a-Hf0.39Zr0.34Si0.27OxNy (N/(N+O) = 0.33)
functional: ML-r2SCAN+rVV10
remark: a learned potential made the glass
Young's modulus: 142 GPa

BNa3S3 (P63/m), (0001)-oriented surface
functional: ML-r2SCAN
ionization energy: 5.18 eV

Al2Mg3N4 (Pm)
functional: ML-HSE06
predicted band gap: 3.28 eV

P63/mmc MoS2(0001) on a R-3m KLuS2(0001) substrate
functional: ML-r2SCAN+rVV10 with HSE06 band edges
valence offset (film less substrate): -0.84 eV

BeF4Sr (P21/c)
functional: ML-r2SCAN+rVV10
mean electron mass: 0.58 m_e

a-As23Ge5Se11Te61
functional: ML-HSE06
remark: a learned potential made the glass
predicted gap without tail states: 1.38 eV

Rh2ScPt3Ge4 (P-4m2)
functional: ML-r2SCAN
predicted band gap: 0.00 eV

Ge3In2Ni3O12 (Ia-3d), (110)-oriented surface
functional: ML-r2SCAN+rVV10
ionization energy: 6.08 eV

Au2GaHgSe2Te2 (C2)
functional: ML-HSE06+D3
predicted band gap: 0.00 eV

R-3c AlF3(10-14) on an Amm2 BaTiO3(010) substrate, coincidence cell 2
functional: ML-r2SCAN+rVV10 with HSE06 band edges
valence offset (film less substrate): -3.64 eV

B6Ba6LaO18Y (R-3), (3-2-12)-oriented surface, from the bulk band edges
functional: ML-r2SCAN
ionization energy: 5.64 eV

TmRu2B2C (I4/mmm)
functional: ML-r2SCAN
plasma frequency: 4.71 eV

Ba2NiPd4Sn3 (P-4m2)
functional: ML-r2SCAN
energy of formation: -0.59 eV/atom

Pb dissolved in Pd at 900 K
functional: ML-r2SCAN
free energy of segregation to grain boundaries: -0.31 eV

F12SrV2 (P1), vacant F site (Va(F))
functional: ML-DD-RSH-CAM
remark: further charges may be stable
transition level above valence band (0/-1): 7.10 eV

Sc3Zr2Ge3 (Pnma), (011) surface
functional: ML-r2SCAN
surface energy: 1.55 J/m2